Estimates, from a fitted model

# ML-estimated thermal conductivity [W/(cm K)]; ML-estimated temperature of fusion [K]; ML-estimated compression modulus [GPa]; ML-estimated Debye temperature θ_D [kelvin]; ML-estimated enthalpy of formation from the elements [eV per atom]
LiInCu3S5: 0.0248, 1145, 64, 290, -0.61
KRu2Br7: 0.0078, 621, 14, 130, -0.76
MnAsSe3: 0.0341, 912, 33, 190, -0.42
Sr2ZnO6S: 0.0212, 1488, 110, 410, -2.50
ZrSe1.95S0.05: 0.052, 1598, 36, 220, -1.51
Ca4Sm3Nb2B3O18: 0.0164, 1868, 120, 450, -3.31
MoS1.79Se0.21 (#194): 0.382, 1524, 56, 310, -0.97
NbAgS3: 0.0114, 1310, 90, 280, -0.77